Approximate values: calculated results with some random noise added.

[approximate r2SCAN+rVV10] The work of interfacial separation for the NaLuS₂(0001) (R3̄m)/K₂Se₃(110) (Cmc2₁) interface is about 1.03 J/m².
The predicted pair binding energy (positive = bound) for neutral defects for a pair made of Si replacing As and C replacing As in cubic gallium arsenide, using approximate DFT-HSE06, is about -0.63 eV.
The short answer is that the approximate DFT-r2SCAN binding energy of the solute-vacancy pair (positive when bound) for vacancy-mediated Si diffusion on the Ni sublattice in fcc nickel (Fm3̄m) is about 0.08 eV.
In this work, the hole Schottky barrier for the Nb₂CS₂–1L ZrSe₃ interface (remark: this method failed a lab check: a barrier's change between two contacts, against spectra) at the approximate r2SCAN+rVV10 with HSE06 band edges level is about 0.58 eV.
For vacancy-mediated vanadium diffusion on the Au sublattice in fcc gold (Fm3̄m), the vacancy formation energy E_f at the approximate DFT-r2SCAN level of theory is 0.72 eV.
With approximate r2SCAN (VASP, unrelaxed, k points: 2), the segregation energy with respect to a bulk site for the B-doped a-Ti₀.₅₀Ge₀.₅₀/Ge contact (sample 3, dopant on Ge site 5 in the film, coordination 5 Ti + 3 Ge) is about -0.15 eV.
The hole Schottky barrier for Cr(110) (Im3̄m) on top of BaAgSb(112̄0) (P6₃/mmc) (remark: this method failed a lab check: a barrier's change between two metals on one substrate), according to approximate r2SCAN+rVV10 with HSE06 band edges, is about 0.00 eV.
What does approximate DFT-r2SCAN give for the 3D migration energy Em (upper bound) of K migration by the interstitial mechanism in SnO2 (P42/mnm, rutile, charge +1)? 2.26 eV.
If you need the pair binding energy (positive = bound) for N_{S}′ + P_{S}′ -> (N_{S}–P_{S})′′ for a pair made of P replacing S and N replacing S in 2H-molybdenum disulfide (P6₃/mmc) (remark: N_S–P_S(-2) has its parts in two layers), approximate DFT-r2SCAN gives 0.10 eV.
Checked the approximate HSE06+SOC CBO (second layer relative to the first layer) for the InAlP (In fraction 0.5625)/AlAsP (P fraction 0.1875) interface grown on In₀.₅₆₂₅Al₀.₄₃₇₅P(001) and got about -0.07 eV.
Approximate r2SCAN+rVV10 with HSE06 band edges predicts the VBO (film relative to the substrate) for CuAlO₂(011̄2) (R3̄m) deposited on InSe(0001) (R3m) to be about -0.2 eV.
Q: What is the approximate DFT-r2SCAN pair binding energy (positive = bound) for Si_{Sc}′ + Zr_{Sc}′ -> (Si_{Sc}–Zr_{Sc})′′ for a pair made of Zr replacing Sc and Si replacing Sc in cubic scandium oxide (Ia3̄)? A: about 0.00 eV.
Approximate DFT-HSE06 | Si vacancy in HfSiO4 (I41/amd) (remark: v_Si(0) can rearrange into a lower defect; v_Si can rearrange into a lower defect) | metastable (+/0) charge transition level below the CBM | 7.6 eV
Approximate DFT-r2SCAN predicts the energy at the substitutional site in the third Si atomic layer relative to the main interface site for indium occupying Ge or Si lattice sites at the interface of germanium on (110)-oriented silicon (areal density 1.59 × 10¹⁴ cm⁻²) to be about 0.36 eV.
The entry for the C-terminated WC(0001)–Li(110) interface records the approximate r2SCAN+rVV10 work of separation (WoS) as 4.18 J/m².
For a pair made of interstitial O and a substitutional Te impurity in diamond cubic silicon (Fd3̄m), the pair binding energy (positive = bound) for neutral defects at the approximate DFT-HSE06 level of theory is -0.5 eV.
Using approximate r2SCAN (VASP, unrelaxed), we find that the segregation energy with respect to a bulk site for Sb_Si at the a-Ti₀.₃₃(Si,Ge)0.67/Si₀.₅Ge₀.₅ contact (sample 4, plane 4, site 1, neighbours: 1 Ge, 3 Si) is -0.26 eV.
